Surrogate-model predictions

When Ti in place of one Ga atom next to a K interstitial in β-Ga2O3 (space group C2/m) is calculated with estimated HSE06 (remark: shallow levels aren't counted), the CBM-referenced depth of ε(+2/+1) is 1.05 eV.

When the Ga_N-Si_N pair in β-Si3N4 is calculated with ML-predicted HSE06, the binding energy of the +3 complex is 0.41 eV.